# ML estimates for possibly hypothetical materials (not calculations)

[ML-DFT-r2SCAN] gold aluminum gallium germanide AuAl3Ga3Ge2 in R3m: estimated band gap = 0.00 eV